A fitted model's guesses for real and hypothetical materials (not simulated directly).

| formula | symmetry | system | functional | remark | result |
|---|---|---|---|---|---|
| BaZr₆Cu₃B₁₆Ru₇ | P31m | - | ML-DFT-r2SCAN | - | reflectance at 550 nm 51 % |
| Ti₃RuZn₂ | P4/mmm | - | ML-DFT-r2SCAN | - | elastic modulus 193 GPa |
| Li₂Rh₃Al₅ | I4/mmm | - | ML-DFT-r2SCAN | - | localized surface plasmon resonance quality factor −ε1/ε2 at 633 nm 0.9 |
| Sc₃Ni | Pmmn | - | ML-DFT-r2SCAN | - | d ln μ/d ln V of the magnetic moment μ 0.7 |
| SrCa(LuO3)F | Cm | - | ML-DFT-r2SCAN | - | piezoelectric stress coefficient e33 maximized over crystal orientation 0.9 C/m² |
| PtWO₄ | I4₁md | - | ML-DFT-r2SCAN | - | reflectance at 650 nm 27 % |
| antiperovskite Sr₃GeO | Pnma | substitutional Al on the Ge site, in the growth that favours it most | ML-r²SCAN+rVV10 with HSE06 band edges | further charges may be stable | defect formation energy of the +1 charge state for EF at the valence band edge 0.9 eV |
| LaNiAs₂ | Cmcm | - | ML-DFT-r2SCAN | - | imaginary part of the interband dielectric function at 1 eV 24 |
| Ba₃Si₂As₄ | C2/c | substitutional O on the As site, in the growth that favours it most | ML-r²SCAN+rVV10 with HSE06 band edges | further charges may be stable | defect formation energy of the 0 charge state for EF at the valence band edge 2.0 eV |
| Mg₅Al₁₀Ge₅H₈N₁₂ | P1̄ | - | ML-DFT-r2SCAN | - | atomization energy per atom 4.4 eV/atom |
| Os₆Mg₅Ga | Immm | - | ML-DFT-r2SCAN | - | 400–700 nm absorption cross section per volume of a sphere in water in the small-particle limit 20 μm²/μm³ |
| Y₅Cu₂ | Pma2 | - | ML-DFT-r2SCAN | - | unscreened plasma energy (minimum over polarisation directions) 1.3 eV |
| Tl₄CdPu₃O₁₂ | Im3̄m | - | ML-r²SCAN shifted to the HSE06 gap | - | direct absorption coefficient at 589 nm 3 per μm |
| Hf₄La | I4/m | - | ML-DFT-r2SCAN | - | imaginary part of the interband dielectric function at 1 eV 42 |
| Ba₂VPd₄As₃ | P4̄m2 | - | ML-DFT-r2SCAN | - | net magnetization 0.00 μB/atom |
| CuTi₂Se₄ | Fd3̄m | - | ML-DFT-r2SCAN | - | product of electrical resistivity ρ and carrier mean free path λ 35 ×10⁻¹⁶ Ω m² |
| Rb8HfNb21Ag7S11 | P-4m2 | - | ML-DFT-r2SCAN | - | elastic constant C13 24 GPa |
| Mn₂CuNiAs₄ | Pm | - | ML-DFT-r2SCAN | - | μ0M 0.10 T |
| Y2RhAl3 | R-3m | - | ML-DFT-r2SCAN | - | imaginary part of the interband dielectric function at 1 eV 39 |
| Li₂MoTe₃ | P1̄ | - | ML-DFT-r2SCAN | - | energy width ΔE of the hyperbolic window 0.00 eV |
| CuMn₂S₄ | R3̄m | - | ML-DFT-r2SCAN | - | spin polarization at EF 98 % |
| GaTi3N2 | P63/mmc | - | ML-DFT-r2SCAN | - | B/G ratio 1.5 |
| BaRbAuGeS₄ | C2 | - | ML-r²SCAN+rVV10 | - | vibrational free energy F_vib at T = 600 K -184 meV atom⁻¹ |
| BaZn₂Si₂O₇(110) slab | Cmcm | - | ML-DFT-r2SCAN | - | predicted energy gap at the surface 3.6 eV |
| DyZnPO | R3̄m | substitutional Li on the Zn site, in the growth that favours it most | ML-r²SCAN with HSE06 band edges | further charges may be stable | defect formation energy of the 0 charge state for EF at the valence band edge 0.7 eV |
| Cs₂GeOS₂ | C2/m | - | ML-r²SCAN+rVV10 | - | vibrational free energy F_vib at T = 50 K 34 meV atom⁻¹ |
| La₄Zn₂O | I4/mmm | - | ML-DFT-r2SCAN | - | imaginary part of the interband dielectric function at 0.5 eV 47 |
| Ti₂Pd₃ deposited on 3C-SiC (001) | - | - | ML-r²SCAN with HSE06 band edges | this method failed a lab check | Schottky barrier Φp 1.6 eV |
| Ca₃WO₆ | Cc | - | ML-DFT-r2SCAN | - | predicted dE_g/d ln V -1.5 eV |
| Tl₅I₂Cl₃ | C2/m | - | ML-r²SCAN+rVV10 | - | formation energy with SOC -0.9 eV/atom |
| ScOs2 | Fd-3m | - | ML-DFT-r2SCAN | - | reflectance at 550 nm 67 % |
| rutile RuO₂ (100)/loellingite FeAs₂ (101) stack | - | - | ML-r²SCAN+rVV10 with HSE06 band edges | this method failed a lab check | Schottky barrier Φp 0.7 eV |